Estimated by a model fitted to DFT

* Ta$_{2}$O$_{5}$(100)/Sc(0001) interface: estimated r2SCAN+rVV10 (remark: this method failed a lab check: a work of adhesion's change between two substrates) work of separation 3.2 J/m²
* orthorhombic Bi$_{2}$GeO$_{5}$(100) covered by hexagonal PbI$_{2}$(0001) [4H polytype]: estimated r2SCAN+rVV10 work of separation 0.2 J/m²
* orthorhombic K$_{2}$S$_{3}$(010) covered by orthorhombic V$_{2}$C(110): estimated r2SCAN+rVV10 (remark: this method failed a lab check: work of separation) work of separation 3.5 J/m²
* cubic ScPdSb(110) covered by cubic RbCaF$_{3}$(100): estimated r2SCAN+rVV10 work of separation 0.9 J/m²
* Im-3m Cr(111) on C2/m CuAl(001): estimated r2SCAN+rVV10 work of separation 3.3 J/m²
* cubic Laves phase ScNi$_{2}$(111) covered by cubic FeNi$_{3}$(111): estimated r2SCAN+rVV10 work of separation 4.7 J/m²
* SiO$_{2}$(110) (I$\bar{4}$2d) covered by hexagonal AlN(11$\bar{2}$0): estimated r2SCAN+rVV10 work of separation 1.8 J/m²
* cubic TiC(100) covered by trigonal Ta$_{2}$C(10$\bar{1}$0): estimated r2SCAN+rVV10 work of separation 4.6 J/m²
* Pd(001) on NbC(110) (rock salt structure): estimated r2SCAN+rVV10 (remark: this method has passed no lab check, and failed one on pairs that react) work of separation 4.1 J/m²
* R-3m Pt2Te3(0001) on Fm-3m Au(100): estimated r2SCAN+rVV10 work of separation 1.2 J/m²
* cubic MgAl$_{2}$O$_{4}$(110) covered by orthorhombic NiFe$_{2}$O$_{4}$(100) [spinel (110)]: estimated r2SCAN+rVV10 work of separation 4.6 J/m²
* P63/mmc C(0001) on Imma BaAg2(011): estimated r2SCAN+rVV10 work of separation 0.6 J/m²
* rhombohedral Ba$_{2}$NF(10$\bar{1}$4) covered by B2 YAg(110): estimated r2SCAN+rVV10 (remark: this method failed a lab check: work of separation) work of separation 1.2 J/m²
* tetragonal BaHI(001) covered by rhombohedral PdCoO$_{2}$(0001): estimated r2SCAN+rVV10 (remark: this method failed a lab check: work of separation) work of separation 1.2 J/m²
* cubic NdSe(100) covered by NaCl-type ThSe(100): estimated r2SCAN+rVV10 work of separation 1.5 J/m²
* orthorhombic Bi$_{2}$O$_{2}$S(110) covered by tetragonal Sn(100): estimated r2SCAN+rVV10 (remark: this method failed a lab check: work of separation) work of separation 0.5 J/m²
* Im-3m Cs(110) on I-42d AgAlS2(101): estimated r2SCAN+rVV10 (remark: this method failed a lab check: work of separation) work of separation 0.9 J/m²
* orthorhombic LaYO$_{3}$(001) covered by cubic RbGeI$_{3}$(110): estimated r2SCAN+rVV10 work of separation 0.4 J/m²
* cubic CoGa(110) covered by cubic SrTl(100): estimated r2SCAN+rVV10 work of separation 2.1 J/m²
* tetragonal CoPt(100) covered by tetragonal V$_{8}$N(110): estimated r2SCAN+rVV10 work of separation 5.2 J/m²
* AlB2-type YSi$_{2}$(10$\bar{1}$0) covered by rhombohedral Pt$_{3}$Te$_{4}$(0001): estimated r2SCAN+rVV10 work of separation 0.6 J/m²
* antiperovskite Na$_{3}$OCl(110) covered by orthorhombic GdAlO$_{3}$(001): estimated r2SCAN+rVV10 work of separation 1.1 J/m²
* bcc Na(110) covered by β-Mn-type Mo$_{3}$Al$_{2}$C(110): estimated r2SCAN+rVV10 work of separation 1.3 J/m²
* cubic HfN(100) covered by tetragonal TiGa$_{3}$(112): estimated r2SCAN+rVV10 work of separation 2.1 J/m²